Machine-learning estimates, not calculations

- Si-I, complex of Zn at a Si site and a Fe atom at an interstitial site: estimated HSE06 complex binding energy with E_F at mid-gap 1.3 eV
- zinc-blende GaAs (F-43m), interstitial F next to interstitial Ni: ML-predicted HSE06 pair binding energy (F_i(+1) + Ni_i(0) → F_i–Ni_i(+1)) 0.66 eV
- rutile TiO2, Sr on Ti's site next to interstitial H: ML-HSE06 charge-neutral pair binding energy 2.54 eV
- α-Al2O3, nearest-neighbour configuration of F at a site normally held by O and a single In atom replacing Al: ML-predicted HSE06 binding energy with pair and constituents neutral 1.25 eV
- β-Ga2O3, molybdenum at a gallium site paired with a Ga_i interstitial: estimated HSE06 complex binding energy, Mo_Ga(0) + Ga_i(+1) → Mo_Ga–Ga_i(+1) 0.74 eV
- 2H-MoS2, complex of Ca in place of one Mo atom and Fe in place of one Mo atom: estimated HSE06 binding energy (attraction positive) for Ca_Mo(-1) + Fe_Mo(0) → Ca_Mo–Fe_Mo(-1) 0.2 eV
- monoclinic HfO2, nearest-neighbor pair of interstitial Be and Ba in place of one Hf atom: ML-HSE06 charge-neutral pair binding energy 6.93 eV
- hexagonal La2O3 (P-3m1), C substituting for O in the first coordination shell of the Si-on-La substitution: estimated HSE06 binding energy (positive if they attract) (C_O(+6) + Si_La(+1) → C_O–Si_La(+7)) 0.93 eV
- alpha-SnO (P4/nmm), nearest-neighbor pair of a phosphorus atom occupying a tin site and phosphorus replacing a tin atom: ML-predicted HSE06 binding energy for all-neutral constituents 1.03 eV
- alpha-GaN, nearest-neighbor pair of Si replacing a N atom and substitutional Mg on the Ga sublattice: ML-HSE06 binding energy (positive if they attract) (Mg_Ga(-1) + Si_N(+5) → Mg_Ga–Si_N(+4)) 3.44 eV
- 4H-SiC, Ga-on-C substitution directly beside the Be-on-Si substitution: estimated HSE06 energy lowering upon pairing, Be_Si(-1) + Ga_C(+1) → Be_Si–Ga_C(0) 2.71 eV
- germanium, Bi at a Ge site paired with Zn on the Ge site: ML-HSE06 binding energy in the neutral charge state 1.55 eV
- C (Fd-3m), complex of As at a C site and an extra, interstitial F atom: estimated HSE06 reaction energy gain for As_C(+1) + F_i(-1) → As_C–F_i(0) 0.89 eV
- rhombohedral LaAlO3, Ca on the La sublattice next to an interstitial Cl atom: ML-estimated HSE06 binding energy evaluated at the conduction band's bottom 0.24 eV
- zinc-blende BAs, Mo substituting for B next to substitutional Si on the B sublattice: surrogate HSE06 binding energy (positive if they attract) (Fermi level at the valence band's top) -0.96 eV
- zinc-blende GaP (F-43m), complex of O occupying one P site and the Nb_Ga substitutional defect at nearest-neighbour separation: ML-HSE06 binding energy (positive if they attract) (between neutral defects) 0.94 eV
- zinc-blende SiGe (F-43m), nearest-neighbor pair of an oxygen interstitial and an aluminum atom occupying a germanium site, an ordered alloy: surrogate HSE06 binding energy of the complex formed via Al_Ge(-1) + O_i(0) → Al_Ge–O_i(-1) 0.54 eV
- wurtzite AlN (P63mc), extra Ni atom between lattice sites paired with the O_N substitutional defect at nearest-neighbour distance: estimated HSE06 binding energy (positive if they attract) (O_N(+1) + Ni_i(+2) → O_N–Ni_i(+3)) -1.62 eV
- HfZrO4 (Pc), nearest-neighbour pair of Si occupying one Hf site and one In atom in place of a host Hf atom, an ordered alloy: estimated HSE06 defect-pair binding energy for In_Hf(+1) + Si_Hf(+1) → In_Hf–Si_Hf(+2) 0.4 eV
- wurtzite BeO, substitutional P on the Be site paired with one Fe atom in place of a host Be atom at nearest-neighbour distance: ML-estimated HSE06 fixed-charge binding energy (q = -1) 1.16 eV
- beta-Si3N4, Zn on Si's site next to interstitial O: ML-predicted HSE06 stabilization energy of the pair in Zn_Si(-2) + O_i(-2) → Zn_Si–O_i(-4) -1.38 eV
- rock-salt MgO, nearest-neighbour pair of Li occupying one Mg site and a single F interstitial: ML-estimated HSE06 pair binding energy at total charge 0 1.29 eV
- zinc-blende ZnSe, nearest-neighbor pair of a zinc vacancy and substitutional aluminum on the zinc sublattice: ML-predicted HSE06 binding energy (positive if they attract) (Al_Zn(+1) + v_Zn(-2) → Al_Zn–v_Zn(-1)) 0.86 eV
- zinc-blende GaSb, 1NN complex of Ta substituting for Ga with an extra O atom between lattice sites: ML-HSE06 neutral binding energy 0.24 eV
- sinoite (Si2N2O), Nb on Si's site next to Si on N's site: ML-predicted HSE06 association energy for Nb_Si(+1) + Si_N(+1) → Nb_Si–Si_N(+2) 0 eV
- rutile GeO2, nearest-neighbor pair of phosphorus at an oxygen site and nitrogen in place of one oxygen atom: estimated HSE06 binding energy (attraction positive) for N_O(0) + P_O(+2) → N_O–P_O(+2) 2.68 eV
- fluorite CaF2, W_Ca-Y_Ca complex: estimated HSE06 binding energy at E_F = the conduction band's bottom 0.69 eV
- monoclinic ZrO2 (P21/c), complex of Ti substituting for Zr and an extra, interstitial Cr atom: ML-predicted HSE06 pair binding energy (Ti_Zr(0) + Cr_i(+1) → Ti_Zr–Cr_i(+1)) 0.42 eV
- zinc-blende CdTe, F on the Te sublattice paired with the Be_i defect at nearest-neighbour distance: ML-predicted HSE06 E_B (neutral) 1.51 eV
- bixbyite In2O3, nearest-neighbor pair of a Na atom at an interstitial site and Sr on the In site: ML-predicted HSE06 energy lowering upon pairing, Sr_In(-1) + Na_i(+1) → Sr_In–Na_i(0) 0.51 eV
- zinc-blende ZnS, Ag atom occupying a Zn site next to an O_i interstitial: ML-HSE06 binding energy evaluated at the valence band's top 0.44 eV
- α-quartz SiO2, As on Si's site next to Sr on Si's site: ML-predicted HSE06 pair binding energy (As_Si(+1) + Sr_Si(-1) → As_Si–Sr_Si(0)) 1.78 eV